| Formula | Symmetry | Functional | Remark | Result |
|---|---|---|---|---|
| interface of InGaAs (31.25% In) with ZnCdTe (81.25% Zn) on InAs$_{0.625}$Sb$_{0.375}$(001) | - | ML-HSE06+SOC | this method failed a lab check | hole barrier from the first layer into the second 0.4 eV |
| Ca$_2$Na$_4$SiP$_4$ | P3c1 | ML-r2SCAN | - | shear modulus 25 GPa |
| CrSrNaO$_4$ | P2$_1$/m | ML-HSE06 | - | estimated band gap 2.4 eV |
| a-SiMgSrO$_x$ (Si:Mg:Sr = 46:28:26) | - | an ML model of a learned potential | - | density 3.2 g/cm³ |